These notes report only estimates from a machine-learned model of what the named methods would give, not calculations or measurements. Some random noise has been added.

The ML-predicted r2SCAN data give the impurity-modified work of separation for Ti-ended Mn5Si3-type Ti5Si3(0001) coated with Sr(001), with Cr at a dose of 9.1e14 cm^-2 at the boundary (remark: not checked against measurements) as 1.6 J/m².
Turning to the Al_Ge substitutional defect paired with interstitial Mo at nearest-neighbour distance in germanium (remark: all defects neutral), the ML-predicted HSE06 binding energy amounts to 1.36 eV.
Entry for the V_Ga defect immediately neighbouring W at a site normally held by Ga in zinc-blende GaAs: ML-predicted HSE06 neutral-pair binding energy (positive when the pair is more stable than its separate neutral parts) = 0.7 eV.
Using ML-predicted r2SCAN, we find that the bulk-to-interface transfer energy (dopant energy at the best interface site minus that in the semiconductor) for an interstitial Pd atom at the boundary between SiGe(110) and a film of TaB (relaxed from COD 2310099) (remark: an idealized interface) is -1.55 eV.
At the ML-predicted r2SCAN level, the work of separation after relaxation for the K(110)/TiSi(001) (FeB structure) stack with H at a coverage of 0.86 ML between the layers (remark: not checked against measurements) is about 0.8 J/m².
The ML-predicted HSE06 functional places the neutral binding energy (referenced to the two isolated neutral defects, positive if pairing is favoured) for 3C-SiC containing substitutional Cr on the Si site and a single Te atom replacing C as nearest neighbours at 2.5 eV.
